Calculated results with some random noise added

ZB GaAs, pair made of a Si-for-Ga substitution and a Zn-for-Ga substitution; approximate HSE06; Eb for Fermi energy at the valence band edge (positive if bound): 0.59 eV
4H-SiC (space group #186), pair made of a Si antisite on the C site and a native C interstitial; approximate HSE06 (remark: Si_C–C_i(+4) has rearranged away from the named sites; Si_C–C_i(+4) may not be converged; Si_C–C_i(+2) has rearranged away from the named sites); E(+4/+2) - E_VBM: 1.68 eV
ZrHfO₄ (space group #7), pair made of a Mg-for-Hf substitution and a Si-for-Hf substitution, ordered arrangement of the alloy atoms; approximate HSE06; Eb for Fermi energy at mid-gap (positive if bound): 0.52 eV
α-Al₂O₃, pair made of a vacancy on the Al sublattice and the H interstitial; approximate HSE06 (remark: the host may rearrange around v_Al–H_i(+1); v_Al can rearrange into a lower defect); Eb for (V_Al-Hᵢ)[+1] from V_Al[0] + Hᵢ[+1] (positive if bound): 1.74 eV
monoclinic HfO2 (space group P21/c), Ca on Hf's site next to Sc on Hf's site; approximate HSE06 (remark: the host may rearrange around Ca_Hf–Sc_Hf(0); the host may rearrange around Ca_Hf–Sc_Hf(-1)); E(0/-1) - E_VBM: 0.57 eV
ordered zinc-blende SiGe, Crᵢ migration, singly positive, unpaired electrons: 5; approximate HSE06; 3D migration barrier: 0.41 eV
m-ZrO₂, pair made of an Y-for-Zr substitution and an Y-for-Zr substitution; approximate HSE06 (remark: the host may rearrange around Y_Zr–Y_Zr(+2); the host may rearrange around Y_Zr–Y_Zr(+1)); E_CBM - E(+2/+1): 4.57 eV
zinc-blende InP, pair made of an O-for-P substitution and a Si-for-In substitution; approximate HSE06; E(+2/0) - E_VBM: 0.93 eV
diamond-cubic Ge (space group #227), S–vacancy pair; approximate HSE06; Eb for (S_Ge-V_Ge)[-2] from S_Ge[0] + V_Ge[-2] (positive if bound): 1.92 eV
tungstenite (WS₂) (space group #194), pair made of a Mo-for-W substitution and the H interstitial; approximate HSE06; E(+1/0) - E_VBM: 1.04 eV
w-AlN, pair made of a Hf-for-Al substitution and a Li-for-Al substitution; approximate HSE06 (remark: at or just beyond a band edge in HSE06); E(-1/-2) - E_VBM: 5.66 eV
β-Si₃N₄, pair made of a C-for-Si substitution and a Mg-for-Si substitution; approximate HSE06 (remark: the host may rearrange around C_Si–Mg_Si(+1)); Eb for (C_Si-Mg_Si)[+1] from C_Si[+1] + Mg_Si[0] (positive if bound): 2.8 eV